Values estimated by a neural network (not calculations):

[ML-r2SCAN+rVV10 with HSE06 band edges] I4/mmm ZrAl3(001) on Pmn21 Cu2MgSiS4(110) (remark: this method failed a lab check): barrier height ΦBn = 1.61 eV
[ML-r2SCAN+rVV10 with HSE06 band edges] ScS(100) contact to SrS(100) (remark: this method failed a lab check): barrier height ΦBn = 0.35 eV
[ML-r2SCAN+rVV10 with HSE06 band edges] V(110) contact to Dy2O3(110) (remark: this method failed a lab check; 4f levels left out): barrier height ΦBn = 1.04 eV
[ML-r2SCAN+rVV10 with HSE06 band edges] WN(0001) contact to triclinic HfZrO4(001) [baddeleyite (001)] (remark: this method failed a lab check): barrier height ΦBn = 1.31 eV